Provenance: each value below was estimated by a machine-learned model emulating the named method, and none was calculated or measured. Some random noise has been added.

The ML-HSE06 hybrid DFT value of the binding energy (positive if they attract) (between neutral defects) for a defect pair of barium at the silicon position and cobalt at the germanium position in zinc blende SiGe (chemically ordered alloy) is 1.9 eV.
Modelling Ca on Ge's site next to Li on Ge's site in diamond-cubic Ge (Fd-3m) with ML-HSE06 hybrid DFT, one finds that the complex binding energy (neutral pair from neutral constituents, energy cost of separating the pair) is 2.7 eV.
Modelling the N_Ge–Al_i pair in α-Ge with ML-HSE06 hybrid DFT, one finds that the pairing energy (> 0 is attractive) for neutral defects is 3.1 eV.
The ML-HSE06 hybrid DFT value of the binding energy (positive if they attract) (between neutral defects) for the Cl-Ge pair (ClSi–GeSi) in diamond cubic Si (Fd-3m, #227) is about -0.1 eV.
The ML-HSE06 hybrid DFT prediction for the stepwise interstitial binding energy of the P3V complex in diamond-cubic Ge (Fd-3m) with an interstitial Ta atom attached (remark: all defects neutral) is about 3.0 eV.
Modelling the vacancy-dopant cluster PBV in diamond cubic silicon (Fd-3m) (remark: all defects neutral) with ML-HSE06 hybrid DFT, one finds that the total cluster binding energy is 2.6 eV.
Evaluating the trap binding energy (last interstitial only, all species neutral, positive if trapped) for interstitial vanadium trapped by a vacancy whose nearest neighbours include four Sn in α-Ge with ML-HSE06 hybrid DFT gives about 2.0 eV.
This section concerns α-germanium containing the Cu interstitial attached to a complex of one vacancy and three C on adjoining lattice sites, whose incremental binding energy (separate cluster and interstitial minus the combined complex, all neutral) in ML-HSE06 hybrid DFT is 3.0 eV.
The short answer is that the ML-HSE06 hybrid DFT E$_b$ (neutral defects, energy released on pairing) for a C–W defect pair (C$_{\mathrm{Ge}}$–W$_{\mathrm{i}}$) in zinc blende Si$_{0.5}$Ge$_{0.5}$ (long-range-ordered alloy) is about 0.1 eV.
As for an O$_{i}$-Ta$_{i}$ pair in diamond cubic Si, the binding energy E$_{b}$ (positive = bound) for neutral defects with ML-HSE06 hybrid DFT comes out at 0.3 eV.
ML-HSE06 hybrid DFT predicts the binding energy (positive if they attract) (between neutral defects) for the Pt-C pair (Pt_i–C_Ge) in α-germanium to be 0.20 eV.
The pair binding energy for neutral defects (energy cost of separating the pair) for a nearest-neighbor Co_Ge–Ni_i pair in α-Ge, according to ML-HSE06 hybrid DFT, is 1.6 eV.
In this work, the incremental binding energy (separate cluster and interstitial minus the combined complex, all neutral) for diamond cubic Si (Fd-3m) containing Fe at an interstitial site attached to a vacancy with four Bi on neighbouring lattice sites at the ML-HSE06 hybrid DFT level is about 0.86 eV.
Q: What is the ML-HSE06 hybrid DFT interstitial-to-cluster binding energy for the Zr interstitial bound to a vacancy whose nearest neighbours include one Be in diamond cubic Si (remark: all defects neutral)? A: 4.0 eV.
Next is a substitutional iron impurity at the germanium site next to a substitutional fluorine impurity at the germanium site (Fe_{Ge}–F_{Ge}) in zinc-blende SiGe (chemically ordered alloy), where ML-HSE06 hybrid DFT puts the binding energy (positive if they attract) (between neutral defects) at 1.4 eV.
